In place of calculations or measurements, all entries below give a machine-learned model's estimate of what the named method would yield. Some random noise has been added.

The E_bind for neutral defects (energy cost of separating the pair) that ML-DFT-HSE06 assigns to Pd on Ga's site next to interstitial S in zinc-blende GaAs (F-43m) is 0.9 eV.
The short answer is that the ML-DFT-HSE06 binding energy (positive if they attract) (between neutral defects) for a nickel-on-silicon substitution complexed with a zirconium vacancy defect in zircon (ZrSiO4) is 1.5 eV.
This section concerns Sn on Al's site next to Zr on Al's site in wurtzite AlN (P63mc), whose association energy (neutral defects, positive if bound) in ML-DFT-HSE06 is 0.6 eV.
We consider the sulfur-nitrogen pair (S_O–N_O) in monoclinic HfO₂, for which the ML-DFT-HSE06 binding energy Eb (neutral pair from neutral constituents, positive = bound) is about -0.3 eV.
With exchange and correlation described by ML-DFT-HSE06, the pairing energy (neutral defects, isolated defects minus complex) for a complex of an oxygen vacancy defect and beryllium at the copper position (Vac(O)–Be(Cu)) in cubic Cu2O (Pn-3m) is -0.5 eV.
Next is Fe at an interstitial site neighboring an Au dopant on an Al site in alpha-Al₂O₃ (R3̄c, No. 167), where ML-DFT-HSE06 puts the binding energy (positive if they attract) (between neutral defects) at 5.79 eV.
In ML-DFT-HSE06, the association energy for neutral defects (> 0 is attractive) associated with a Ru-on-Zr substitution next to the vanadium interstitial in tetragonal ZrSiO$_{4}$ (I4$_{1}$/amd) is 7.96 eV.
The short answer is that the ML-DFT-HSE06 binding energy (positive if they attract) (between neutral defects) for a Se–F defect pair (Se_O–F_i) in HfSiO4 (I41/amd) is about 1.07 eV.
ML-DFT-HSE06 puts the neutral complex binding energy for B at a site normally held by Te adjacent to a single As atom replacing Mo in 1L-MoTe2 at 1.1 eV.
In ML-DFT-HSE06, the binding energy (cost of moving the two defects far apart, all species neutral) associated with the 1NN complex of substitutional Ni on the W site with Bi occupying one S site in 1L-WS2 is 1.12 eV.
[ML-DFT-HSE06] The binding energy (positive if they attract) (between neutral defects) for a substitutional C impurity at the Ge site neighboring Nb at an interstitial site (C_{Ge}–Nb_{i}) in tetragonal GeO2 is about 4.0 eV.
Going by ML-DFT-HSE06, the binding energy E_b for neutral pair from neutral constituents (isolated defects minus complex) for a silver–vacancy defect pair (Ag_i–V_Sn) in rutile SnO2 (P4_2/mnm) should be 7.90 eV.
The neutral complex binding energy obtained with ML-DFT-HSE06 for a defect pair in 1L-WS2 with one Cl atom in place of a host S atom next to an added Li atom on top of the layer is 1.2 eV.
The ML-DFT-HSE06 functional places the binding energy E$_b$ (positive = bound) for neutral defects for a Cr$_{B}$-Cl$_{i}$ pair in zinc-blende BN at 1.1 eV.
As for the platinum-tantalum pair (Pt_Ce–Taᵢ) in ceria (CeO₂), the binding energy (positive if they attract) (between neutral defects) with ML-DFT-HSE06 comes out at 4.6 eV.
The ML-DFT-HSE06 functional places the association energy (energy cost of separating the pair) for neutral pair from neutral constituents for a vacancy of Y next to Mn on Y's site in C-type Y2O3 at about 1.6 eV.
For a defect pair of a Bi-for-Ce substitution and a Co-for-Ce substitution in fluorite CeO2, the binding energy (positive if they attract) (between neutral defects) expected from ML-DFT-HSE06 is about 0.45 eV.
